{"formula": "tetragonal MgFeSi4O10", "sg": "P4/ncc", "case": "neutral v_O, O-rich", "xc": "ML-r2SCAN+U", "formation energy [eV]": 5.73}
{"formula": "monoclinic Ba3CeZr2N6", "sg": "C2/m", "xc": "ML-r2SCAN", "formation energy [eV per atom]": -1.35}
{"formula": "Li (110) [Im-3m] deposited on HgCdTe2 (001) [P-4m2] [zincblende (100)]", "xc": "ML-r2SCAN+rVV10", "remark": "this method failed a lab check", "work of separation [J/m²]": 1.44}
{"formula": "Li2AgP2O7", "sg": "C2/c", "xc": "ML-HSE06, on the structure from r2SCANh", "electronic permittivity in HSE06": 2.81}
{"formula": "monoclinic LiVS2 (lithium vanadium disulfide)", "sg": "C2", "case": "neutral Va_S, S-rich", "xc": "ML-r2SCAN", "formation energy [eV]": 3.07}
{"formula": "FrGdMo2O8", "sg": "P2/c", "case": "neutral O vacancy, O-rich", "xc": "ML-r2SCAN+U", "formation energy [eV]": 4.53}
{"formula": "tetragonal TiGa2Si3", "sg": "P-4m2", "xc": "ML-r2SCAN", "estimated band gap [eV]": 0.00}
{"formula": "amorphous Si0.83Al0.17O0.41N", "xc": "ML-r2SCAN+rVV10", "remark": "a learned potential made the glass", "formation energy [eV/atom]": -1.59}
{"formula": "rhombohedral CsW2O6(11-20)", "sg": "R3m", "xc": "ML-PBEsol", "work function [eV]": 4.08}
{"formula": "amorphous Se93Mg7 oxynitride with 13% N", "xc": "ML-r2SCAN", "remark": "a learned potential made the glass", "estimated gap with tail states [eV]": 2.62}
{"formula": "ErAu on Si(110)", "xc": "ML-r2SCAN with HSE06 band edges", "remark": "this method failed a lab check; 4f levels left out", "electron barrier [eV]": 0.44}
{"formula": "amorphous MgO-doped Al2O3 (14.8 mol% MgO)", "xc": "ML-r2SCAN+rVV10", "remark": "a learned potential made the glass", "Young's modulus [GPa]": 157}
{"formula": "Hg0.5Mg0.5Te/Hg0.375Cd0.625Te on CdTe(001)", "xc": "ML-HSE06 + SOC", "remark": "this method failed a lab check", "hole barrier from the first layer into the second [eV]": -0.25}
{"formula": "orthorhombic TlGdZr2O6(2 1 0)", "sg": "Pmn2_1", "xc": "ML-r2SCAN", "ionization potential [eV]": 5.57}
{"formula": "orthorhombic La13Rh3", "sg": "Amm2", "xc": "ML-r2SCAN", "bulk modulus [GPa]": 30.8}
{"formula": "hexagonal Sc8Bi2Pd3Se10", "sg": "P6/m", "xc": "ML-r2SCAN+D4", "shear modulus [GPa]": 27.5}
{"formula": "amorphous Mg0.8Pb0.2O", "xc": "ML-r2SCAN with HSE06's shift", "remark": "a learned potential made the glass; this method failed a lab check", "estimated Tauc gap [eV]": 3.20}
{"formula": "hexagonal Pd3InAs3", "sg": "P6_3/mmc", "xc": "ML-r2SCAN+rVV10", "estimated band gap [eV]": 0.00}
{"formula": "Cr (110)/KCl (001) interface", "xc": "ML-r2SCAN+rVV10 with HSE06 band edges", "electron barrier [eV]": 1.82}
{"formula": "tetragonal Sr2SnGe2(0 0 1)", "sg": "P4/mbm", "xc": "ML-RPBE", "adsorption energy of N by RPBE [eV]": 0.43}
{"formula": "trigonal BaCa11N6", "sg": "P-3m1", "xc": "ML-r2SCAN+rVV10", "bulk modulus [GPa]": 38.5}
{"formula": "orthorhombic La9Zn8Pd12Au4", "sg": "Immm", "xc": "ML-r2SCAN", "shear modulus [GPa]": 22.5}
{"formula": "RbInP2Se6", "sg": "P21", "xc": "ML-r2SCAN", "remark": "without LO-TO splitting", "highest zone-center phonon frequency [cm⁻¹]": 498}
{"formula": "orthorhombic HfPdGa2", "sg": "Cmcm", "xc": "ML-r2SCAN", "plasma frequency [eV]": 4.12}